# Neural-network predictions for known or invented materials (not calculations)

Calculations on Ba₃(PO₄)₂ (#166) with ML-r2SCAN meta-GGA yield an ε_s of 13.5.
Calculations on Fr₂Np₂CrAgS₆ (#14) with ML-r2SCAN and HSE06 yield an ε_s of 13.8.
With ML-r2SCAN and HSE06, we obtain for Gd₃NiAlS₇ (#173) an ε_s of 15.1.
With ML-r2SCAN meta-GGA, we obtain for YWN₃ (#9) an ε_s of 21.7.
With ML-r2SCAN meta-GGA, we obtain for YCu₂ScO₄ (#166) an ε_s of 12.2.
With ML-r2SCAN meta-GGA, we obtain for RbIO2F2 (Pca21) an ε_s of 6.14.
With ML-r2SCAN and r2SCAN+rVV10, we obtain for Y₃SiAg₅Te₂S₁₀ (#146) an ε_s of 15.0.
Calculations on MgSrTe2 (P3m1) with ML-r2SCAN and r2SCAN+rVV10 yield an ε_s of 8.9.